Estimates from a network trained on simulations for materials that may not exist (not simulated directly):

| Formula | Functional | Rigid work of separation [J/m²] |
|---|---|---|
| monolayer phosphorene on Ti(11-20) | ML-r2SCAN+rVV10 | 6.99 |
| monolayer Bi2Se3 on Ag(110) | ML-r2SCAN+rVV10 | 0.84 |
| monolayer HfS2 on Ir(100) | ML-r2SCAN+rVV10 | 2.03 |
| single-layer h-BN supported on Pt3Sn(111) | ML-r2SCAN+rVV10 | 0.42 |
| monolayer MoSi2N4 on NiTe2 | ML-r2SCAN+rVV10 | 0.29 |
| single-layer Sb2Te3 supported on Ru(11-20) | ML-r2SCAN+rVV10 | 4.24 |
| single-layer BiOBr supported on Cd(10-10) | ML-r2SCAN+rVV10 | 0.28 |
| single-layer SnS2 supported on ZrSiS | ML-r2SCAN+rVV10 | 0.24 |